# Estimates from a network trained on simulations for possibly hypothetical materials (not first-principles results)

β-Ga<sub>2</sub>O<sub>3</sub>/β-(Al<sub>x</sub>Ga<sub>1−x</sub>)<sub>2</sub>O<sub>3</sub> (x = 0.125) heterostructure, strained to β-In<sub>0.25</sub>Ga<sub>1.75</sub>O<sub>3</sub> (001) | an ML model of a dielectric-dependent hybrid + spin-orbit coupling (remark: this method failed a lab check) | E<sub>c</sub>(β-Al<sub>0.25</sub>Ga<sub>1.75</sub>O<sub>3</sub>) - E<sub>c</sub>(β-Ga<sub>2</sub>O<sub>3</sub>) 0.2 eV
LaYO<sub>3</sub>/BaZr<sub>x</sub>Hf<sub>1−x</sub>O<sub>3</sub> (x = 0.75) heterostructure, strained to Ba<sub>0.5</sub>Sr<sub>0.5</sub>ZrO<sub>3</sub> (001) | an ML model of a dielectric-dependent hybrid + spin-orbit coupling (remark: this method failed a lab check) | E<sub>c</sub>(BaZr<sub>0.75</sub>Hf<sub>0.25</sub>O<sub>3</sub>) - E<sub>c</sub>(LaYO<sub>3</sub>) -1.9 eV
SrSnO<sub>3</sub>/BaTi<sub>x</sub>Ge<sub>1−x</sub>O<sub>3</sub> (x = 0.25) heterostructure, strained to SrZrO<sub>3</sub> (001) | an ML model of a dielectric-dependent hybrid + spin-orbit coupling (remark: this method failed a lab check) | E<sub>c</sub>(BaTi<sub>0.25</sub>Ge<sub>0.75</sub>O<sub>3</sub>) - E<sub>c</sub>(SrSnO<sub>3</sub>) -0.5 eV
AgNbO<sub>3</sub>/K<sub>0.5</sub>Ag<sub>0.5</sub>Ta<sub>0.75</sub>Sb<sub>0.25</sub>O<sub>3</sub> heterostructure, strained to KNbO<sub>3</sub> (001) | an ML model of a dielectric-dependent hybrid + spin-orbit coupling (remark: this method failed a lab check) | E<sub>c</sub>(K<sub>0.5</sub>Ag<sub>0.5</sub>Ta<sub>0.75</sub>Sb<sub>0.25</sub>O<sub>3</sub>) - E<sub>c</sub>(AgNbO<sub>3</sub>) 0.8 eV
Ba0.5Sr0.5Hf0.5Ti0.5O3/PbTiO3 on Sr0.5Ca0.5HfO3(001) | an ML model of a dielectric-dependent hybrid + spin-orbit coupling (remark: this method failed a lab check) | E<sub>c</sub>(PbTiO<sub>3</sub>) - E<sub>c</sub>(Ba<sub>0.5</sub>Sr<sub>0.5</sub>Hf<sub>0.5</sub>Ti<sub>0.5</sub>O<sub>3</sub>) -0.8 eV
PbTiO<sub>3</sub>/YIn<sub>x</sub>Lu<sub>1−x</sub>O<sub>3</sub> (x = 0.75) heterostructure, strained to SrTiO<sub>3</sub> (001) | an ML model of a dielectric-dependent hybrid + spin-orbit coupling (remark: this method failed a lab check) | E<sub>c</sub>(YIn<sub>0.75</sub>Lu<sub>0.25</sub>O<sub>3</sub>) - E<sub>c</sub>(PbTiO<sub>3</sub>) 2.1 eV
β-AlGaO<sub>3</sub>/β-Al<sub>0.25</sub>In<sub>0.5</sub>Ga<sub>1.25</sub>O<sub>3</sub> heterostructure, strained to β-Al<sub>1.5</sub>Ga<sub>0.5</sub>O<sub>3</sub> (−201) | an ML model of a dielectric-dependent hybrid + spin-orbit coupling (remark: this method failed a lab check) | E<sub>c</sub>(β-Al<sub>0.25</sub>In<sub>0.5</sub>Ga<sub>1.25</sub>O<sub>3</sub>) - E<sub>c</sub>(β-AlGaO<sub>3</sub>) -1.1 eV
β-Al<sub>0.5</sub>In<sub>0.25</sub>Ga<sub>1.25</sub>O<sub>3</sub>/β-(Al<sub>x</sub>Ga<sub>1−x</sub>)<sub>2</sub>O<sub>3</sub> (x = 0.75) heterostructure, strained to β-Al<sub>0.5</sub>In<sub>0.25</sub>Ga<sub>1.25</sub>O<sub>3</sub> (001) | an ML model of a dielectric-dependent hybrid + spin-orbit coupling (remark: this method failed a lab check) | E<sub>c</sub>(β-Al<sub>1.5</sub>Ga<sub>0.5</sub>O<sub>3</sub>) - E<sub>c</sub>(β-Al<sub>0.5</sub>In<sub>0.25</sub>Ga<sub>1.25</sub>O<sub>3</sub>) 1.0 eV